Formula  Symmetry  System  Functional  Remark  Result
ZnGa2SiO6  No. 74  -  ML-r2SCAN  -  E_f -2.2 eV per atom
EuTaO4  C2/c  (110) surface, from the bulk band edges  ML-r2SCAN  -  E_vac − E_VBM 5.2 eV
C6H8Br2HgN2  No. 2  -  ML-r²SCAN+rVV10  -  electron effective mass m* 2.6 m0
MgZn3Se4  P-43m  Mg vacancy, in the growth that favours it most  ML-r²SCAN with HSE06 band edges  further charges may be stable  formation energy ΔE_f with the Fermi level at the center of the bandgap 1.3 eV